Approximate values: calculated results with some random noise added.

Approximate HSE06 hybrid DFT predicts the E_bind (Fermi energy at the valence band edge, positive means attraction) for Fe on Ga's site next to interstitial Be in wurtzite GaN (P63mc) to be 0.31 eV.
The short answer is that the approximate r2SCAN+rVV10 with HSE06 band edges CBM of the top layer relative to the bottom layer for PtSe2 on BiTeI is 0.87 eV.
Question: For vacancy-mediated zirconium diffusion on the titanium sublattice in tetragonal titanium dioxide (P42/mnm, No. 136, rutile, 4- charge state), what is the migration barrier along [0 0 1] in approximate r2SCAN meta-GGA? Answer: 2.08 eV.
The predicted E_bind (neutral defects, positive means attraction) for the magnesium-fluorine pair (MgIn–FO) in c-indium oxide, using approximate HSE06 hybrid DFT, is 2.38 eV.
With approximate r2SCAN meta-GGA, the lowest energy found at a separation of 5.92 Å relative to the nearest-neighbor pair (charge state -2) for the vacancy-silicon pair (VIn–SiIn) in CuAu-type In0.5Ga0.5As (atomically ordered alloy) is 0.1 eV.
As for sample 3 of the contact of amorphous Co0.50Si0.50 on silicon with Si replaced by B at plane 4, site 1 (4 Si neighbours), the segregation energy ΔE_seg vs. bulk with approximate r2SCAN (Ansatz, on VASP's structure) comes out at -0.2 eV.
If you need the E_bind (neutral defects, positive means attraction) for the hydrogen-indium pair (H_{i}–In_{Zn}) in wurtzite zinc oxide (P63mc, No. 186), approximate HSE06 hybrid DFT gives about -0.70 eV.
In approximate r2SCAN meta-GGA, the Em (3D) associated with lanthanum hopping between interstitial positions in cubic zinc telluride (F-43m, No. 216, zinc-blende, 3+ charge state) (remark: The r2SCAN search in the smaller supercell gave a path whose top lies 0.3 eV above this path's highest saddle in that same cell) is about 0.79 eV.
Approximate r2SCAN+rVV10 predicts the unrelaxed separation energy per unit area for 1L SnSe in contact with Pt (111) (remark: the sheet didn't stay whole) to be about 1.6 J/m2.
The approximate HSE06 hybrid DFT result for the partitioning energy (bulk Si minus bulk Si0.75Ge0.25) of H as an interstitial at the interface of Si on Si0.75Ge0.25(001) (1.66×10¹⁴ per cm²) (remark: the alloy is an ordered stand-in) is about -0.04 eV.
The entry for the 2D heterostructure LaOI/HfSe3 records the approximate r2SCAN+rVV10 with HSE06 band edges CBM of the top layer relative to the bottom layer as 2.5 eV.
The approximate HSE06 hybrid DFT number for the (0/−2) charge transition level above the VBM of the vacancy-titanium pair (VZr–TiZr) in monoclinic zirconia (remark: the host may rearrange around Ti_Zr–v_Zr(0); the host may rearrange around Ti_Zr–v_Zr(-2); Ti_Zr–v_Zr can rearrange into a lower defect) is about 1.8 eV.
We report the approximate r2SCAN meta-GGA solute-vacancy binding energy (positive = attractive) for vacancy-mediated copper diffusion on the tungsten sublattice in cubic tungsten (Im-3m, No. 229, bcc) as about 0.24 eV.
Question: For the hexagonal Si3N4 (11-20)/tetragonal GeO2 (100) interface, what is the VBM of the film relative to the substrate in approximate r2SCAN+rVV10 with HSE06 band edges? Answer: about -0.07 eV.
[approximate HSE06 hybrid DFT] The Em (3D) for Al migration by the vacancy mechanism in CaF2 (Fm-3m, fluorite-type, on Ca's site, paired with a vacancy of Ca, charge -1) is 1.75 eV.
For the p-type barrier height of the LaSn3 (110)/Ca3WO6 (10-1) interface (remark: this method failed a lab check: a barrier's change between two metals on one substrate), approximate r2SCAN+rVV10 with HSE06 band edges yields 3.85 eV.
System: fluorine hopping between interstitial positions in monoclinic alumina (C2/m, No. 12, θ-phase, 1- charge state); functional: approximate HSE06 hybrid DFT; migration barrier along [0 1 0]: 0.94 eV.
The approximate HSE06 hybrid DFT result for the (+2/0) charge transition level above the VBM of the vacancy-magnesium pair (VO–MgHf) in ferroelectric orthorhombic hafnium oxide (remark: the host may rearrange around Mg_Hf–v_O(+2)) is about 1.0 eV.
